Estimated by a model fitted to DFT

With ML-predicted r2SCAN, we obtain for Mn migration by the vacancy mechanism in SiC in P63mc (4H, on Si's site, paired with a vacancy of Si, charge -1) a long-range migration barrier of 4.38 eV.
Calculations on I_O with a neighbouring V_O in the +1 charge state in monoclinic ZrO2 with ML-predicted HSE06 yield an energy barrier for diffusion (excluding formation) of 3.06 eV.
Calculations on hafnium migration by the vacancy mechanism in ZnTe in F-43m (zinc-blende, on Zn's site, paired with a vacancy of Zn, charge 0) with ML-predicted r2SCAN yield a migration barrier of 1.46 eV.